Rough figures, taken from calculations and perturbed at random

At the approximate HSE06 level, the Na–C complex (Na_i–C_Si) in low quartz (SiO2) (remark: C_Si–Na_i can rearrange into a lower defect) shows an E_b (energy released on pairing) for neutral pair from neutral constituents of 1.86 eV.
According to approximate HSE06, the Nb–C complex (Nb_Zr–C_O) in monoclinic ZrO2 has an E_b (energy released on pairing) for C_O^{-2} + Nb_Zr^{0} ⇌ (C_O-Nb_Zr)^{-2} of 0.23 eV.
At the approximate HSE06 level, Ge on Ga's site next to Si on Ga's site in β-Ga2O3 (C2/m) shows an E_b (energy released on pairing) for Fermi level at the host's own trapped hole's level of -0.46 eV.
According to approximate HSE06, the N–Al complex (N_O–Al_In) in bixbyite In2O3 (Ia-3) (remark: the host may rearrange around Al_In–N_O(+4)) has an E_b (energy released on pairing) for Al_In^{0} + N_O^{+4} ⇌ (Al_In-N_O)^{+4} of 0.98 eV.
According to approximate HSE06, the Ni–Se complex (Ni_i–Se_Si) in c-Si has an E_b (energy released on pairing) for Se_Si^{+1} + Ni_i^{0} ⇌ (Se_Si-Ni_i)^{+1} of 0.15 eV.
At the approximate HSE06 level, the vacancy–C complex (V_Si–C_Si) in beta-Si3N4 (remark: C_Si–v_Si can rearrange into a lower defect; v_Si can rearrange into a lower defect) shows an E_b (energy released on pairing) for C_Si^{0} + V_Si^{0} ⇌ (C_Si-V_Si)^{0} of 2.1 eV.
According to approximate HSE06, the O–Mg complex (O_N–Mg_B) in BN (F-43m) has an E_b (energy released on pairing) for Mg_B^{-1} + O_N^{+1} ⇌ (Mg_B-O_N)^{0} of 2.02 eV.
At the approximate HSE06 level, Al on Hf's site next to Sn on Hf's site in monoclinic HfO2 (P21/c) shows an E_b (energy released on pairing) for Al_Hf^{0} + Sn_Hf^{0} ⇌ (Al_Hf-Sn_Hf)^{0} of 0.05 eV.
According to approximate HSE06, the P–B complex (P_Ge–B_Ge) in diamond-cubic Ge has an E_b (energy released on pairing) for B_Ge^{-1} + P_Ge^{+1} ⇌ (B_Ge-P_Ge)^{0} of -0.08 eV.
According to approximate HSE06, the Zn–Sn complex (Zn_Ga–Sn_Ga) in cubic GaAs has an E_b (energy released on pairing) for E_F at the CBM of 0.14 eV.
At the approximate HSE06 level, the Ta–P complex (Ta_W–P_Se) in 2H-WSe2 shows an E_b (energy released on pairing) for P_Se^{0} + Ta_W^{-1} + h⁺ ⇌ (P_Se-Ta_W)^{0} of 0.19 eV.
At the approximate HSE06 level, C on N's site next to Li on Ga's site in wurtzite GaN (P63mc) (remark: C_N–Li_Ga(+5) can rearrange into a lower defect; C_N–Li_Ga(+5) may not be converged; C_N–Li_Ga can rearrange into a lower defect; the host may rearrange around C_N(+3)) shows an E_b (energy released on pairing) for E_F at the VBM of 5.54 eV.
At the approximate HSE06 level, P on Ge's site next to a vacancy of O in alpha-quartz GeO2 (P3121) (remark: P_Ge–v_O(0) is lower with its parts further apart) shows an E_b (energy released on pairing) for P_Ge^{+1} + V_O^{0} + e⁻ ⇌ (P_Ge-V_O)^{0} of -0.02 eV.
According to approximate HSE06, the vacancy–Y complex (V_O–Y_Hf) in ordered Hf0.5Zr0.5O2 (Pc) (alloy in an ordered configuration) has an E_b (energy released on pairing) for Y_Hf^{-1} + V_O^{-2} ⇌ (Y_Hf-V_O)^{-3} of 0.15 eV.
According to approximate HSE06, Cl on C's site next to interstitial N in 4H-SiC (P63mc) (remark: N_i can rearrange into a lower defect) has an E_b (energy released on pairing) for Cl_C^{+1} + N_i^{-1} ⇌ (Cl_C-N_i)^{0} of 3 eV.
According to approximate HSE06, the N–Ga complex (N_O–Ga_Al) in sapphire (Al2O3) has an E_b (energy released on pairing) for Ga_Al^{0} + N_O^{-1} ⇌ (Ga_Al-N_O)^{-1} of 0.11 eV.
At the approximate HSE06 level, the S–Cu complex (S_O–Cu_Zn) in wurtzite ZnO (P6_3mc) (remark: Cu_Zn–S_O can rearrange into a lower defect) shows an E_b (energy released on pairing) for Cu_Zn^{0} + S_O^{0} ⇌ (Cu_Zn-S_O)^{0} of 0.31 eV.
At the approximate HSE06 level, Mg on Zn's site next to interstitial F in InGaZnO4 (P2/m) (an ordered alloy) (remark: Mg_Zn–F_i can rearrange into a lower defect; F_i can rearrange into a lower defect) shows an E_b (energy released on pairing) for neutral pair from neutral constituents of 0.58 eV.
According to approximate HSE06, the Zr–Ca complex (Zr_Al–Ca_Al) in 2H-AlN has an E_b (energy released on pairing) for Ca_Al^{+1} + Zr_Al^{+1} ⇌ (Ca_Al-Zr_Al)^{+2} of -0.21 eV.
At the approximate HSE06 level, the H–Ti complex (H_i–Ti_Mg) in MgO (Fm-3m) shows an E_b (energy released on pairing) for neutral pair from neutral constituents of 2.88 eV.
At the approximate HSE06 level, the H–P complex (H_i–P_S) in 2H-MoS2 shows an E_b (energy released on pairing) for neutral pair from neutral constituents of 2.28 eV.
According to approximate HSE06, the Zr–Al complex (Zr_Sc–Al_Sc) in C-type Sc2O3 has an E_b (energy released on pairing) for E_F at the CBM of 0.21 eV.
At the approximate HSE06 level, La on Sr's site next to a vacancy of Sr in tetragonal SrTiO3 (I4/mcm) (remark: sensitive to the host's soft mode; the perfect host can distort, which the reference lacks; the host may rearrange around v_Sr(0)) shows an E_b (energy released on pairing) for neutral pair from neutral constituents of 2.3 eV.
At the approximate HSE06 level, the F–B complex (F_i–B_Ge) in zincblende Si0.5Ge0.5 (alloy in an ordered configuration) (remark: B_Ge–F_i can rearrange into a lower defect; F_i can rearrange into a lower defect) shows an E_b (energy released on pairing) for B_Ge^{-1} + F_i^{-1} ⇌ (B_Ge-F_i)^{-2} of -0.42 eV.
According to approximate HSE06, the Cd–Cd complex (Cd_Ga–Cd_Ga) in zincblende GaP has an E_b (energy released on pairing) for E_F at the VBM of -0.12 eV.
At the approximate HSE06 level, the H–vacancy complex (H_i–V_Y) in cubic Y2O3 (remark: the host may rearrange around v_Y–H_i(+2); the host may rearrange around v_Y(+2); a lower state of v_Y(+2) may be missing) shows an E_b (energy released on pairing) for Fermi level at the host's own trapped hole's level of 0.24 eV.
At the approximate HSE06 level, Mg on C's site next to interstitial C in C (Fd-3m) shows an E_b (energy released on pairing) for Mg_C^{-1} + C_i^{0} ⇌ (Mg_C-C_i)^{-1} of 4.34 eV.